Estimates from a network trained on simulations for known or invented materials (not calculations)

| Compound | Space group | System | Functional | Remark | Result |
|---|---|---|---|---|---|
| AgScV₂Te₄ | R3m, no. 160 | Te-site F (F_Te), at the allowed chemical potentials that minimize its formation energy | ML-r2SCAN+rVV10 with HSE06 band edges | further charges may be stable | defect formation energy E^f for a mid-gap Fermi level 2.11 eV |
| SrTi₄(AsO₄)₆ | P1̄, no. 2 | - | ML-hybrid DFT (HSE06) | - | estimated band gap Eg 4.76 eV |